{"formula": "amorphous Bi₂₈.₈La₁₂.₄Ta₃.₁O₂₇.₈N₂₇.₈", "xc": "ML-r²SCAN+rVV10", "remark": "a learned potential made the glass", "density [g/cm³]": 7.5}
{"formula": "ML MoSi₂N₄ on a NbC(100) electrode", "xc": "ML-r²SCAN+rVV10", "unrelaxed work of separation [J/m²]": 0.5}
{"formula": "Si0.375Ge0.625/Si0.46875Ge0.53125 on GaAs(110)", "xc": "ML-HSE06 + SOC", "remark": "this method failed a lab check", "hole barrier from the first layer into the second [eV]": 0.1}
{"formula": "Pt₃Al deposited on a-ZrO₂, with 4.5 interfacial O atoms per nm²", "xc": "ML-DFT (r2SCAN)", "remark": "a learned potential made the glass", "unrelaxed work of separation [J/m²]": 3.3}